Output of a DFT surrogate.

According to ML-r2SCAN + spin-orbit coupling, Sr6SbP3 (P21/c) has a conduction spin splitting of 0.0 meV.